Approximate values from a learned model for known or invented materials.

Formula & Symmetry & Functional & Mean sound speed [km/s] \\
\hline
Ni$_{5}$GaP (nickel gallium phosphide) & P4/mmm, tetragonal & ML-r2SCAN & 3.79 \\
ThMnSbN & P4/nmm & ML-r2SCAN & 2.46 \\
Zr4Sn4Ge4O & P4mm & ML-r2SCAN & 3.35 \\
Nb2PdAl3 & P63/mmc & ML-r2SCAN & 4.49 \\
EuPt$_{2}$Si$_{2}$ (europium platinum silicide) & P4/nmm, tetragonal & ML-r2SCAN & 2.15 \\
Rh$_{2}$GaSi (rhodium gallium silicide) & P4/mmm, tetragonal & ML-r2SCAN & 2.70 \\
U3Sb4AsO2 & R3 & ML-r2SCAN+rVV10 & 2.11 \\
CaInGe (calcium indium germanide) & C2/m, monoclinic & ML-r2SCAN & 2.35 \\